# Values estimated by a neural network (not first-principles results)

Formula, Symmetry, Case, Theory, Remark, Result
amorphous Ge0.46Te0.4Sb0.1Si0.04, -, -, ML-r²SCAN+D3, a learned potential made the glass, energy of formation (E_form) 0.1 eV atom⁻¹
"Pm-3m YAg(100) on P63/mmc Ru(10-10), fit 2", -, -, ML-r²SCAN+rVV10, this method failed a lab check, W_sep 4.1 J m⁻²
tetragonal As12 Cd1 Hg3 Zn2, P4mm, -, ML-r2SCAN, -, estimated E_g 0.3 eV
"Zr5Te4 (110)/Cs2PtC2 (10-10), lattice match 2", -, -, ML-r²SCAN+rVV10 with HSE06 band edges, this method failed a lab check, electron Schottky barrier 1.3 eV
Zn (0001) on top of Sr-terminated SrHfO3 (010), -, -, ML-r²SCAN+rVV10 with HSE06 band edges, -, electron Schottky barrier 2.4 eV
hexagonal Ca1 Ge2 Si1, P6_3/mmc, "germanium–silicon anti-site defect pair, charge: 0", ML-r2SCAN, -, energy cost of swapping two nearby atoms 0.0 eV
amorphous Al0.44B0.23Ta0.19Si0.14O1.76, -, -, ML-r²SCAN+rVV10, a learned potential made the glass, formation energy relative to the pure elements -3.0 eV atom⁻¹
monoclinic C2 Ge4 K3 O13 Sc1, C2/m, -, ML-r2SCAN, -, effective mass of holes 8 m₀
"junction between Cd0.25Mg0.75Se and In0.875Al0.125As0.0625P0.9375, (001) orientation, at the in-plane lattice constant of MgSe", -, -, ML-HSE06 + spin-orbit coupling, this method failed a lab check, conduction band step from the first layer to the second layer -0.3 eV
InGaAs2–amorphous Al0.7Zr0.3O1.65 interface, -, -, ML-r²SCAN with hybrid band edges, a learned potential made the glass; this method failed a lab check, conduction band offset (insulator minus the semiconductor) 3.0 eV
Ca4HfZrO8, Pbam, -, ML-r2SCAN, -, formation energy -3.5 eV atom⁻¹
trigonal Bi7 Nb1 O48 Ru16, P-31m, -, ML-r2SCAN, -, bulk modulus 139 GPa
rhombohedral ordered Ba3As0.5P1.5, R3, (01-12) facet, ML-r2SCAN, -, IP 2.7 eV
monoclinic Mo2 Te6 V1, C2/m, -, ML-r²SCAN+rVV10, -, shear modulus 22 GPa
rhombohedral Be3 Ge8 Sb4 Te17, R-3m, point defect Mn_Be, ML-HSE06, further charges may be stable, charge-state transition level (+/0) referenced to the VBM 0.0 eV
monoclinic B7 Ir1 Mg16 N24, Pm, -, ML-r²SCANh, -, formation energy -0.9 eV atom⁻¹